Estimates, from a fitted model

# ML-estimated unit-cell parameter a [ångströms]; ML-estimated thermal conductivity [W/(m K)]; ML-estimated heat of formation [eV atom⁻¹]; ML-estimated compression modulus [gigapascals]
ZrAs2H2O6 [P-3m1]: 5.783 2.82 -1.87 29.0
Al4Si3 [R-3m]: 6.51 9.4 -0.04 81
Sm2NiPb4Ge2 [I4/mmm]: 6.47 9.5 -0.49 63
La0.2Pr0.2Nd0.2Sm0.194Dy0.006Tb0.2B6 [Pm-3m]: 4.873 44.4 -0.48 165
Eu2Ga8Fe [P4/mmm]: 4.664 14.3 -0.43 65
Na2Cd2S3O12 [P213]: 9.32 1.85 -1.74 47.2
LaCdSn [P63/mmc]: 4.720 1.96 -0.64 56
Zr4CuSn [I422]: 7.40 9.5 -0.42 106
SrS3 [Pm-3m]: 6.309 1.87 -1.27 42.5
Yb0.7Gd0.3Ga [P4/mmm]: 4.310 12.4 -0.61 56
Na6CdCl8 [Fm-3m]: 10.32 1.39 -1.96 22.9
Ga41Ag8 [R-3]: 7.16 39.5 -0.03 64
Zn0.97Mg0.014Co0.0095Be0.0005Ca0.006CO3 [R-3c]: 4.759 3.19 -1.71 128
NdSn7Pt2 [I4/mmm]: 6.81 14.3 -0.56 86
Sn3Rh0.93Ta0.07 [Pm-3m]: 7.12 11.0 -0.33 94
RbNa6TaO6 [R-3m]: 7.70 1.51 -2.13 57
Si3Sc0.91Nb0.09 [Pm-3m]: 4.769 26.2 -0.39 102
Au3C6CoO6 [P-31m]: 7.24 2.79 -0.44 22.7
ZnH0.99F1.01 [P42/mnm]: 4.471 3.44 -1.32 43.0
NaCoMnO4 [Fd-3m]: 7.98 3.96 -1.77 93
GdPt3O [P4mm]: 4.401 14.5 -1.39 185
Ba0.2K0.8Fe2As2 [I4/mmm]: 3.926 2.77 -0.42 47.3
Mn0.53Fe0.47SnRu2 [Fm-3m]: 6.88 15.7 -0.19 198
Gd3Al7Tl2 [R-3m]: 4.972 20.2 -0.44 71
YbNiB [P4/nmm]: 4.429 16.5 -0.48 131
LaO0.9F0.1SbMoSe [P4/nmm]: 4.076 2.04 -1.66 83
CaRu2As2 [I4/mmm]: 4.200 21.4 -0.67 82
BaIn2Pd2 [P4/nmm]: 4.992 21.2 -0.68 63
MnHg6As4Cl6 [P213]: 10.57 0.58 -0.61 33.5
HgGeF6 [R-3]: 5.276 2.17 -2.27 26.2
Nb2BiN [P63/mmc]: 3.386 12.2 -0.60 144
RuIn2.99Mg0.01 [P42/mnm]: 7.10 3.14 -0.20 82